Estimated by a model fitted to DFT

Fm-3m platinum(100) deposited on P63mc beryllium oxide (0001)B
functional: ML-predicted r2SCAN+rVV10
remark: this method failed a lab check: work of separation
W_sep: 1.19 J m⁻²

Fm-3m lead(110) deposited on P63/mmc osmium(0001)
functional: ML-predicted r2SCAN+rVV10
W_sep: 2.5 J m⁻²

F-43m SiGe(110) deposited on P4/nmm neodymium oxychloride (001)
functional: ML-predicted r2SCAN+rVV10
W_sep: 0.35 J m⁻²

P63/mmc Pt2Si3(10-10) deposited on P21/c Ba2Bi2O5(100)
functional: ML-predicted r2SCAN+rVV10
remark: this method failed a lab check: work of separation
W_sep: 1.31 J m⁻²

P63/mmc hafnium(0001) deposited on P-3m1 BaMg2Sb2(0001)
functional: ML-predicted r2SCAN+rVV10
remark: this method failed a lab check: work of separation
W_sep: 1.65 J m⁻²

I41/amd yttrium disilicide (101) deposited on Pm-3m Ba3SnO(100)
functional: ML-predicted r2SCAN+rVV10
W_sep: 1.39 J m⁻²

Fm-3m Al(111) on P21/m Ta2Se3(10-1)
functional: ML-predicted r2SCAN+rVV10
W_sep: 0.6 J m⁻²

Fm-3m cobalt(100) deposited on P3112 V6C5(0001)
functional: ML-predicted r2SCAN+rVV10
W_sep: 5.41 J m⁻²

P4/mbm Nb3Si2(100) deposited on Fm-3m yttrium nitride (100)
functional: ML-predicted r2SCAN+rVV10
remark: this method failed a lab check: work of separation
W_sep: 2.48 J m⁻²

I4/mmm VNi3(112) deposited on Pm-3m TmAu(111)
functional: ML-predicted r2SCAN+rVV10
W_sep: 3.28 J m⁻²

Cmcm ScSi(010) on Fm-3m HfO2(110)
functional: ML-predicted r2SCAN+rVV10
remark: this method failed a lab check: work of separation
W_sep: 2.15 J m⁻²

P6/mmm LaCu2(0001) deposited on Im-3m molybdenum(110)
functional: ML-predicted r2SCAN+rVV10
W_sep: 3.66 J m⁻²